Estimates, from a fitted model

Columns: ML-estimated point of fusion [K]; ML-estimated volume per atom [Å^3]; ML-estimated thermal conductivity k [W/mK]; ML-estimated formation enthalpy [eV/atom]; ML-estimated hardness [GPa]
CeVS4 is 1500 22 1.6 -1.5 3.00
CaCF3 is 920 13.5 2.1 -2.9 2.00
Tl18BiSeS3I13 is 690 36 0.26 -0.54 0.332
Na2TlCl5 is 590 26 0.79 -1.5 0.453
Cu3ReO4 is 1200 12.8 3.1 -1.0 3.98
InAs4Te3 is 790 27 1.0 -0.13 1.10
Rb4HgBr6 is 730 37 0.45 -1.6 0.344
YPtGe is 1900 19.1 15 -1.2 5.6
Nd26Al9Co8 is 950 26 0.9 -0.29 2.92
K3LuO3 is 1300 19.7 1.9 -2.3 2.19
Tb2Se3 is 1900 25 1.4 -2.1 2.87
YbPdSn is 1400 22 15 -0.9 3.74
CuIn2S3Ti is 1000 21 0.9 -0.8 1.95
EuPt3Si is 1700 17.8 11 -1.0 5.2
BrCl is 220 31 1.2 -0.12 0.459
SmHoO3 is 2500 14.3 2.1 -3.9 7.3
Rb3LaSnI10 is 740 45 0.32 -1.3 0.70
LiZnF3 is 1000 10.3 3.6 -2.9 2.50
Y2Au17 is 1400 17.9 43 -0.31 2.10
BeSi is 1200 12.6 44 0.02 10.0
Ba2Ge4Mo9As12P4 is 1600 19.1 3.4 -0.46 6.5
CsGd2AlCl10 is 780 29 0.77 -2.4 1.28
Ta23Ho6 is 2300 20 12 0.01 3.60
NiPb2 is 800 21 25 -0.02 2.06